Surrogate-model predictions

| formula | space group | case | theory | result |
|---|---|---|---|---|
| silicon | - | As in place of one Si atom paired with Ge at a Si site | ML-HSE06 | binding energy of the complex formed via As_Si(+1) + Ge_Si(0) → As_Si–Ge_Si(+1) -0.01 eV |
| zinc-blende GaSb | - | complex of the Mg-on-Ga substitution and an extra N atom between lattice sites at nearest-neighbour separation | surrogate HSE06 | binding energy associated with Mg_Ga(-1) + N_i(+1) → Mg_Ga–N_i(0) 0.62 eV |
| 4H-SiC | - | arsenic replacing a silicon atom next to substitutional palladium on the carbon sublattice | surrogate HSE06 | binding energy at E_F = the conduction band's bottom 1.65 eV |
| m-HfO2 | - | complex of a substitutional Na impurity at the Hf site and vanadium in an interstitial position | ML-HSE06 | pairing energy (positive means attraction) for Na_Hf^3- + vanadium_i^2+ → (Na_Hf–vanadium_i)^- 2.32 eV |
| beta-Si3N4 | P63/m | complex of a P_N substitution and P on the N site | surrogate HSE06 | binding energy of the 0 complex 0.07 eV |
| monoclinic ZrO2 | - | 1NN complex of a single Ba atom replacing Zr with C substituting for Zr | surrogate HSE06 | complex binding energy for total charge -2 1.48 eV |
| β-Ga2O3 | C2/m | Be on Ga's site next to interstitial Cu | ML-estimated HSE06 | association energy for Be_Ga(-1) + Cu_i(+2) → Be_Ga–Cu_i(+1) 1.72 eV |
| zinc-blende ZnSe | - | Hf on the Zn sublattice adjacent to Ca at a site normally held by Zn | estimated HSE06 | binding energy with the Fermi level at the valence band's top 0.12 eV |